Source of all values: a machine-learned model estimating the named method's output, not calculations or measurements. Some random noise has been added.

As for the nearest-neighbour configuration of Mo at an interstitial site and the H interstitial in zinc-blende AlAs (remark: all defects neutral), the pairwise binding energy with ML-estimated HSE06 comes out at 1.4 eV.
The ML-estimated HSE06 functional places the binding energy for the Sn-on-Hf substitution and an empty Hf lattice site on neighbouring sites in polar orthorhombic HfO2 (remark: all defects neutral) at about 0.1 eV.
Note on an interstitial Ta atom directly beside a single Hf interstitial in bulk 2H-WS2: neutral complex binding energy with ML-estimated HSE06 is 3.0 eV.
ML-estimated HSE06 puts the neutral-state binding energy for Se on the O sublattice and substitutional Fe on the La site side by side in rhombohedral LaAlO3 at about 2.0 eV.
Going by ML-estimated HSE06, the complex binding energy (sum of the two neutral formation energies minus that of the neutral pair) for the N_i defect as a nearest neighbour of interstitial B in polar orthorhombic HfO2 should be 4.4 eV.
As for the Ag-on-Ce substitution paired with C at an interstitial site at nearest-neighbour distance in CeO2 (Fm-3m), the defect-pair binding energy (all species neutral, positive for attraction) with ML-estimated HSE06 comes out at 3.1 eV.
We report the ML-estimated HSE06 neutral-state binding energy for an extra Ti atom between lattice sites as a nearest neighbour of the Sc_Ti substitutional defect in SrTiO3 as about 3.51 eV.
With the ML-estimated HSE06 functional, the defect-defect binding energy for Mg on the Sn sublattice adjacent to the N-on-O substitution in SnO (remark: all defects neutral) works out to 0.11 eV.
For a defect pair in C with Ni substituting for C next to Pt at a site normally held by C, the defect-pair binding energy (all species neutral, positive for attraction) expected from ML-estimated HSE06 is 2.41 eV.
